Rough figures, taken from calculations and perturbed at random

approximate HSE06 run on monoclinic HfO2, C at an O site next to N in place of one O atom (remark: the host may rearrange around C_O–N_O(+5); a level of C_O–N_O may be missing) finished: location of ε(+5/+3) above the valence band edge = 2.58 eV
approximate HSE06 run on HfZrO4 (Pc), Ga substituting for Hf as a nearest neighbour of a single H interstitial, an ordered alloy finished: (+1/0) level measured from the valence band maximum = 0.55 eV